Learned estimates of DFT results for materials that may not exist (not first-principles results)

According to ML-r2SCAN with hybrid band edges, the GaN–a-In$_{0.6}$Si$_{0.4}$S$_{1.46}$N$_{0.16}$ interface (remark: a learned potential made the glass; this method failed a lab check) has an electron tunneling barrier of 0.75 eV.
At the ML-HSE06 level, Sr2ScAlO5 [P-6c2] shows a predicted bandgap of 4.54 eV.
According to ML-r²SCAN, FeIr$_4$V$_5$ (112) [#123] has an E$_{surf}$ of 2.70 J/m2.
At the ML-r2SCAN with HSE06 band edges level, the Cu$_2$Sb/Si(100) metal-semiconductor junction, with interfacial Ag (remark: this method failed a lab check) shows an n-SBH of 0.47 eV.
According to ML-r2SCAN+rVV10, CaHPO$_3$·H$_2$O [#14] has a hole mass of 9.2 m_0.
At the ML-r2SCAN+rVV10 with HSE06 band edges level, a TiN(001)/Si$_3$N$_4$(0001) (α-silicon nitride type) stack shows an n-SBH of 3.60 eV.
According to ML-r²SCAN, Co$_3$Ni$_2$Ru$_3$Ti$_2$V$_2$ (151) [#65] has an E$_{surf}$ of 2.64 J/m2.
According to ML-r2SCAN with HSE06 band edges, a missing S atom (v$_{\mathrm{S}}$) in As$_4$BeGa$_4$S [#160] (remark: further charges may be stable) has a (−/0) acceptor level above the valence band of 1.09 eV.
According to ML-r2SCAN+rVV10 with HSE06 band edges, monolayer GaS on AuIn2(111) (remark: this method failed a lab check) has an n-SBH of 0.60 eV.
According to ML-r2SCAN+U, BaCo$_4$O$_{12}$Sr$_3$ [#1] has a predicted bandgap of 1.52 eV.
According to ML-r2SCAN+rVV10 with HSE06 band edges, I4$_1$/amd ThSiO$_4$(110) grown on Fd-3m Si(100) has a ΔE$_v$ (ThSiO$_4$ relative to Si) of -4.52 eV.
At the ML-HSE06+SOC level, Si0.6875Ge0.3125/Hg0.25Zn0.4375Cd0.3125S on Si(001) (remark: this method failed a lab check) shows a ΔE$_c$ (Hg$_{0.25}$Zn$_{0.4375}$Cd$_{0.3125}$S relative to Si$_{0.6875}$Ge$_{0.3125}$) of -0.35 eV.
According to ML-r2SCAN+rVV10, bilayer YAgP2Se6 (remark: this method failed a lab check) has an interlayer separation energy of 0.249 J/m2.
According to ML-r²SCAN, the Ti$_4$P$_3$/AlGaN$_2$(0001) metal-semiconductor junction has a specific interfacial energy of 0.35 J/m2.
According to ML-r2SCAN+rVV10, a-Hf₀.₆₇La₀.₂₉Zr₀.₀₄O₁.₁₇₂N₀.₄₅₆ (remark: a learned potential made the glass) has a tensile modulus of 123 GPa.
At the ML-r²SCAN level, Ag$_3$BiO$_6$Zn$_2$ [#12] (at 300 K) shows a κ$_L$ (isotopically pure) of 6.6 W m⁻¹ K⁻¹.